ML-HSE06 + SOC gives the interface of AlP0.125As0.875 with Ga0.75In0.25Sb (substrate: InP(001)) (remark: this method failed a lab check) an electron barrier from AlAs0.875P0.125 into In0.25Ga0.75Sb of 0.2 eV.

ML-HSE06 + SOC predicts that In0.5625Ga0.4375As0.875P0.125/Al0.1875Ga0.8125As0.8125P0.1875 on In0.25Al0.75As(001) (remark: this method failed a lab check) has an electron barrier from In0.5625Ga0.4375As0.875P0.125 into Al0.1875Ga0.8125As0.8125P0.1875 of 0.5 eV.